K1 Na2 O2 Pt1 (Pnnm, no. 58)
functional: ML-DFT-r2SCAN
static dielectric constant: 9.5

Si2GeTe6MoO2 (P-31m)
functional: ML-DFT-r2SCAN
bulk modulus: 22.7 GPa